ML-r2SCAN+rVV10 gives Ge(111) covered by YScO3(100) (remark: this method failed a lab check) a work of separation W_sep of 1.23 J m⁻².